# Learned estimates of DFT results for materials that may not exist (not first-principles results)

Task: estimate the ML-r²SCAN result for AlIrRh<sub>2</sub>Sc<sub>4</sub> [No. 166].
Answer: electronic DOS g(E<sub>F</sub>) 0.389 per eV per atom

Task: estimate the ML-r²SCAN result for Ba<sub>3</sub>Ga<sub>2</sub>Y<sub>2</sub> [No. 65].
Answer: plasmonic quality factor −ε<sub>1</sub>/ε<sub>2</sub> at 633 nm 0.18